Surrogate-model predictions

Pd(001) on ZrO2(100) (polar orthorhombic hafnia structure)
functional: estimated r²SCAN+rVV10
remark: this method failed a lab check: a work of adhesion's change between two substrates
interface separation energy: 1.4 J m⁻²

Y(0001) on Si-ended Mo3Si(110) (A15 structure)
functional: estimated r²SCAN+rVV10
remark: this method has passed no lab check, and failed one on pairs that react
interface separation energy: 3.2 J m⁻²

CsCuO (010) (Cmcm) covered by LiO (101̄0) (P6₃/mmc)
functional: estimated r²SCAN+rVV10
work of separation per unit area: 0.6 J m⁻²

BaZrO₃ (100) (Pm3̄m) covered by TiB₂ (101̄2) (P6/mmm)
functional: estimated r²SCAN+rVV10
remark: this method failed a lab check: work of separation
work of separation per unit area: 2.6 J m⁻²

Er (0001) (P6₃/mmc) covered by Pd₂Si (0001) (P6̄2m)
functional: estimated r²SCAN+rVV10
work of separation per unit area: 3.9 J m⁻²

NaTmS₂ (0001) (R3̄m) covered by TaAs (103) (I4₁md)
functional: estimated r²SCAN+rVV10
remark: this method failed a lab check: work of separation
work of separation per unit area: 0.3 J m⁻²

SrRuO₃ (010) (Pnma) covered by In (101) (I4/mmm)
functional: estimated r²SCAN+rVV10
work of separation per unit area: 1.7 J m⁻²

WB (001) (I4₁/amd) covered by TiSi₂ (001) (Cmcm)
functional: estimated r²SCAN+rVV10
work of separation per unit area: 3.4 J m⁻²

InPO₄ (112) (Cmcm) covered by Co₂FeSi (110) (Fm3̄m)
functional: estimated r²SCAN+rVV10
remark: this method failed a lab check: work of separation
work of separation per unit area: 1.3 J m⁻²

CaWO₄ (112) (I4₁/a) covered by Ba₂ZnAs₂ (110) (Ibam)
functional: estimated r²SCAN+rVV10
work of separation per unit area: 0.6 J m⁻²

P-62m Pd2Si(0001) on R-3m CsICl2(01-12)
functional: estimated r²SCAN+rVV10
remark: this method failed a lab check: work of separation
work of separation per unit area: 0.5 J m⁻²

Nd₂O₂Te (103) (I4/mmm) covered by KMgH₃ (110) (Pm3̄m)
functional: estimated r²SCAN+rVV10
work of separation per unit area: 0.8 J m⁻²